Estimates for ideal, clean interfaces

crystal, method, remark, result
P63mc MgTe(10-10) on Pm-3m RbCaF3(100), estimated r²SCAN+rVV10, -, ideal work of separation (W_sep) 0.68 J/m²
C2/m Nb6C5(021) on P-3m1 Ac2O3(0001), estimated r²SCAN+rVV10, this method failed a lab check: work of separation, ideal work of separation (W_sep) 1.72 J/m²
P63/mmc Tm(0001) on R-3m Pt2Te3(0001), estimated r²SCAN+rVV10, -, ideal work of separation (W_sep) 2.34 J/m²
I4/mmm NbGa3(112) on Pm-3m LuMg(110), estimated r²SCAN+rVV10, -, ideal work of separation (W_sep) 2.65 J/m²
Pnma Co2Si(001) on P-3m1 MgCl2(0001), estimated r²SCAN+rVV10, this method failed a lab check: work of separation, ideal work of separation (W_sep) 0.28 J/m²
zinc blende-structured SiC(110) covered by Ca(001), estimated r²SCAN+rVV10, this method failed its lab check, separation work 2.18 J/m²
Cmcm SnSe(010) on P21/c As2Se3(010), estimated r²SCAN+rVV10, -, ideal work of separation (W_sep) 0.37 J/m²
Im-3m Nb(110) on Fm-3m CdF2(110), estimated r²SCAN+rVV10, this method failed a lab check: work of separation, ideal work of separation (W_sep) 2.45 J/m²
ReO3(110) covered by Pt(001), estimated r²SCAN+rVV10, "this method has passed no lab check, and failed one on pairs that react", separation work 0.75 J/m²
Pmmn Ag3Sn(100) on P6/mmm AlB2(0001), estimated r²SCAN+rVV10, -, ideal work of separation (W_sep) 2.03 J/m²
P63/mmc CuS(0001) on P63mc ZnS(10-10) [4H polytype], estimated r²SCAN+rVV10, this method failed a lab check: work of separation, ideal work of separation (W_sep) 1.12 J/m²
I4/mmm TiH2(101) on P6/mmm YCu5(10-10), estimated r²SCAN+rVV10, -, ideal work of separation (W_sep) 1.93 J/m²
Fm-3m PbF2(110) on Fd-3m ZnGa2O4(110), estimated r²SCAN+rVV10, -, ideal work of separation (W_sep) 1.06 J/m²
Fm-3m Cs2ZrCl6(110) on Fdd2 Ag2O3(010), estimated r²SCAN+rVV10, -, ideal work of separation (W_sep) 0.56 J/m²
Fddd TiSi2(010) on P63/mmc Co(10-10), estimated r²SCAN+rVV10, -, ideal work of separation (W_sep) 4.31 J/m²
I4/mmm Sr4As2O(001) on Pm-3m Ca3SnO(100), estimated r²SCAN+rVV10, -, ideal work of separation (W_sep) 0.82 J/m²
Pnnm NiSb2(101) on I4/mmm Ba2ZrO4(001), estimated r²SCAN+rVV10, this method failed a lab check: work of separation, ideal work of separation (W_sep) 0.54 J/m²
Immm V3B4(001) on Pmmn Ag3Sn(001), estimated r²SCAN+rVV10, -, ideal work of separation (W_sep) 3 J/m²
Fm-3m TiC(100) on Pm-3m Ni3Ge(100), estimated r²SCAN+rVV10, -, ideal work of separation (W_sep) 4.13 J/m²
Fd-3m NdPt2(110) on Pm-3m TmMg(100), estimated r²SCAN+rVV10, -, ideal work of separation (W_sep) 3.71 J/m²
P4132 Ta3Al2C(100) on I4/mcm Fe2B(001), estimated r²SCAN+rVV10, -, ideal work of separation (W_sep) 4.35 J/m²
Cmcm NiB(010) on R-3m TlSbTe2(10-14), estimated r²SCAN+rVV10, this method failed a lab check: work of separation, ideal work of separation (W_sep) 1.11 J/m²
P-6m2 MoP(0001) on P4/nmm AcOBr(001), estimated r²SCAN+rVV10, this method failed a lab check: work of separation, ideal work of separation (W_sep) 0.77 J/m²
Pm-3m ZrRu(111) on Fm-3m Rb2O(111), estimated r²SCAN+rVV10, this method failed a lab check: work of separation, ideal work of separation (W_sep) 1.76 J/m²
Im-3m Li(111) on P63/mmc V2AlC(0001), estimated r²SCAN+rVV10, -, ideal work of separation (W_sep) 2.27 J/m²
P6/mmm YGa2(11-20) on P-3m1 MgCl2(0001), estimated r²SCAN+rVV10, this method failed a lab check: work of separation, ideal work of separation (W_sep) 0.21 J/m²
Pm-3m TmIn3(100) on Pnma AlO2H(100), estimated r²SCAN+rVV10, this method failed a lab check: work of separation, ideal work of separation (W_sep) 0.81 J/m²
Pm-3m Na3OCl(100) on I-42m Cu2CdGeTe4(001), estimated r²SCAN+rVV10, -, ideal work of separation (W_sep) 0.89 J/m²
P6/mmm ZrB2(11-20) on P4/mmm TiAlN2(001) [rock salt (100)], estimated r²SCAN+rVV10, -, ideal work of separation (W_sep) 3.18 J/m²
Pm-3m FeCo(110) on Fm-3m K2SnCl6(110), estimated r²SCAN+rVV10, this method failed a lab check: work of separation, ideal work of separation (W_sep) 0.8 J/m²
P63/mmc Ru2B3(10-12) on Pmmn Ag3Sn(001), estimated r²SCAN+rVV10, -, ideal work of separation (W_sep) 2.79 J/m²
P-6m2 ZrTe(10-10) on Pnma Cd2GeAs4(001), estimated r²SCAN+rVV10, this method failed a lab check: work of separation, ideal work of separation (W_sep) 0.42 J/m²